# Properties predicted by machine learning for materials that may not exist (not calculations)

Ag2BeSnSe2S2 (No. 5); ML-HSE06 with spin-orbit coupling where it matters, averaged at 300 K, over all directions; mean hole mass in HSE06 0.79 mₑ
PtSi(111) covered by Rh(111); ML-r²SCAN+rVV10 (remark: this method failed a lab check); work of separation 3.92 J/m²
CaCoC (P-1); ML-r2SCAN; plasma frequency 1.98 eV
CuNOF4 (No. 11), fluorine vacancy; ML-HSE06 (remark: further charges may be stable); transition level above valence band (0/-1) 3.07 eV
Fe2W2O7 (No. 12); ML-r²SCAN+U (remark: without LO-TO splitting); highest zone-center phonon 880 cm⁻¹
SrAu2GeSeS3 (No. 1); ML-r²SCAN and r²SCAN+rVV10; electronic permittivity 6.71
Mn2Ir2O7 (No. 227); ML-DD-RSH-CAM with spin-orbit coupling; estimated band gap 0.56 eV
LaNI (R-3m); ML-r²SCAN+rVV10 (remark: without LO-TO splitting); highest zone-center phonon 909 cm⁻¹
LiTi4S8 (F-43m), (110) surface; ML-PBEsol; work function 5.49 eV
Cu2CdGeTe2S2 (No. 5), vanadium-on-cadmium substitution; ML-DD-RSH-CAM (remark: further charges may be stable); transition level above valence band (+1/0) 0.44 eV
MgCO3(10−14) covered by Ga(010); ML-r²SCAN+rVV10 with HSE06 band edges; electron barrier 2.89 eV
a-Ta0.38Pb0.34Ti0.22Ge0.06O1.85; ML-r²SCAN with HSE06's shift (remark: a learned potential made the glass; this method failed a lab check); estimated Tauc gap 3.98 eV
TiN(110) contact to GaSe monolayer; ML-r²SCAN+rVV10 with HSE06 band edges (remark: this method failed a lab check); electron barrier 0.90 eV
C9H13ClN2O2 (No. 2); ML-r²SCAN+rVV10; formation energy -0.28 eV per atom
amorphous Ta96Zr4 oxide; ML-r²SCAN+rVV10 (remark: a learned potential made the glass); formation energy -3.05 eV/atom
TiIr3/AlGaSb2(001) contact; ML-r²SCAN with HSE06 band edges (remark: this method failed a lab check); electron barrier 0.58 eV
LiSrCuO2 (No. 2); ML-r2SCAN; electronic permittivity 4.18
a-Sc0.56Al0.44O1.5; ML-r²SCAN+rVV10 (remark: a learned potential made the glass); formation energy -3.54 eV/atom
CrB(111) [Cmcm] deposited on MgI2(0001) [P-3m1]; ML-r²SCAN+rVV10 with HSE06 band edges (remark: this method failed a lab check); electron barrier 1.65 eV
Ti2Cu4MgSi3 (No. 115); ML-r2SCAN; shear modulus 66 GPa
a-SiO2/a-HfO2 interface with Be–Sn oxide interlayer (cation ratio 50:50, total cation dose 3.6×10¹⁴ cm⁻²); ML-r2SCAN (remark: a learned potential made the glass; this method failed a lab check; the HfO2 is largely crystalline); threshold shift 0.024 V
YInO3 (Pnma), (121) surface; ML-RPBE; adsorption energy of H by RPBE -0.45 eV
ZnMnGa4S8 (P-4); ML-r²SCAN and r²SCAN+rVV10; static dielectric constant 8.5
TbAgZn (No. 62); ML-r2SCAN; bulk modulus 78 GPa